| compound | symmetry | method | remark | result |
|---|---|---|---|---|
| NiO (100)/SrTiO₃ (100) heterostructure, fit 2 | - | ML-r2SCAN+rVV10 with HSE06 band edges | - | VBO (NiO − SrTiO₃) 0.9 eV |
| MoGa₂O₆(1 1 2̄) | P2₁/c | an ML model of the study of adsorption in HSE06+D4 (starting from r2SCAN's structures) | - | HSE06-D4 E_ad of S 0.6 eV |
| Au with As in solid solution (900 K) | - | ML-r²SCAN | - | GB segregation free energy -0.4 eV |
| Nb₃Lu/a-HfO₂ interface | - | ML-r²SCAN | a learned potential made the glass | work of separation W_sep without relaxation 3.5 J/m^2 |
| a-SiO₂/a-HfO₂ interface with Mo–Mg oxide interlayer (cation ratio 75:25) | - | ML-r²SCAN | a learned potential made the glass; this method failed a lab check; the HfO2 is largely crystalline | ΔVt -0.25 V |
| a-Al₂₆Si₉Ti₂.₆O₆₂.₃ | - | an ML model of a learned potential | - | density (d) 2.8 g/cm³ |
| In₀.₃₁₂₅Ga₀.₆₈₇₅As₀.₁₂₅Sb₀.₈₇₅/In₀.₁₈₇₅Al₀.₁₈₇₅Ga₀.₆₂₅As₀.₁₂₅Sb₀.₈₇₅ heterojunction on a (001) InAs substrate | - | ML-HSE06 with spin–orbit coupling | this method failed a lab check | CBO (In₀.₁₈₇₅Al₀.₁₈₇₅Ga₀.₆₂₅As₀.₁₂₅Sb₀.₈₇₅ − In₀.₃₁₂₅Ga₀.₆₈₇₅As₀.₁₂₅Sb₀.₈₇₅) 0.2 eV |
| Fm-3m LiF(100) on R-3m B(10-11) | - | ML-r2SCAN+rVV10 with HSE06 band edges | - | VBO (LiF − B) -6.1 eV |